# Surrogate-model predictions for materials that may not exist (not simulated directly)

Formula & Symmetry & System & Theory & Remark & Result \\
\hline
a-Si0.8Be0.2O1.8/InP heterojunction & - & - & ML-r2SCAN with hybrid band edges & a learned potential made the glass; this method failed a lab check & electron injection barrier 4.50 eV \\
Ba4Cd2As2Te3 & P-3m1 & neutral Te vacancy, Te-rich & ML-r2SCAN+rVV10 & - & formation enthalpy 4.21 eV \\